Fm-3m LaS(100) on I4/mmm CaO2(001) | ML-r2SCAN+rVV10 with HSE06 band edges (remark: this method failed a lab check) | electron barrier: 2.05 eV
tetragonal nickel fluoride (100) covered by tetragonal dititanium nitride (111) | ML-r2SCAN+rVV10 with HSE06 band edges (remark: this method failed a lab check) | electron barrier: 2.39 eV
cubic barium selenide (100) covered by trigonal Ti3O(0001) | ML-r2SCAN+rVV10 with HSE06 band edges (remark: this method failed a lab check) | electron barrier: -0.01 eV
tetragonal barium calcium tungstate (001) covered by cubic titanium nitride (100) | ML-r2SCAN+rVV10 with HSE06 band edges (remark: this method failed a lab check) | electron barrier: 0.35 eV
rhombohedral thallium antimony telluride (0001) covered by fcc cobalt(111) | ML-r2SCAN+rVV10 with HSE06 band edges (remark: this method failed a lab check) | electron barrier: -0.24 eV
chalcopyrite-type CuPN2(101) covered by cubic hafnium carbide (100) | ML-r2SCAN+rVV10 with HSE06 band edges (remark: this method failed a lab check) | electron barrier: 2.02 eV
tetragonal cadmium diarsenide (100) covered by bcc molybdenum(110) | ML-r2SCAN+rVV10 with HSE06 band edges (remark: this method failed a lab check) | electron barrier: 0.09 eV
monoclinic lithium orthotantalate (001) covered by rutile ruthenium dioxide (110), lattice match 2 | ML-r2SCAN+rVV10 with HSE06 band edges (remark: this method failed a lab check) | electron barrier: 3.89 eV